# Output of a DFT surrogate for real and hypothetical materials (not calculations)

When O4 Pu1 Sc1 [R-3m, no. 166] is calculated with ML-r²SCAN+U+rVV10, the modulus of rigidity (G) is 82 GPa.

When Fe3 O13 Ta3 V1 [P-42<sub>1</sub>m, no. 113] is calculated with ML-r²SCAN+U, the B<sub>0</sub> is 216 GPa.